Surrogate-model predictions

P6/mmm CoSn(10-10) on Pm-3m VIr3(100) by estimated r²SCAN+rVV10 → work of separation 4.9 J m-2
zinc-blende BN(110)/HgCdO2(100) stack by estimated r²SCAN+rVV10 → work of separation 1.5 J m-2